# Estimates from a network trained on simulations for possibly hypothetical materials

[ML-r²SCAN] Mg₂STe (#129), (001) facet: valence band maximum below the vacuum level = 5.3 eV
[ML-r²SCAN] Ba₆Hf₅TiO₁₈ (#65), (110) facet: valence band maximum below the vacuum level = 5.3 eV
[ML-r²SCAN+rVV10] LaZrF₇ (#4), (001) facet: valence band maximum below the vacuum level = 10.3 eV
[ML-r²SCAN] ordoñezite (zinc antimonate), (100) facet: valence band maximum below the vacuum level = 8.0 eV
[ML-r²SCAN] NaAlInGeTe4 (Pma2), (001) surface: valence band maximum below the vacuum level = 4.6 eV
[ML-r²SCAN+rVV10] CaAu2O2 (I41/amd), (001) surface: valence band maximum below the vacuum level = 4.9 eV
[ML-r²SCAN] Sc2O3 (Pna21), (010) surface: valence band maximum below the vacuum level = 6.6 eV
[ML-r²SCAN+U] Ba₃Fe₃V₄O₁₆ (#155), (01-12) facet: valence band maximum below the vacuum level = 4.3 eV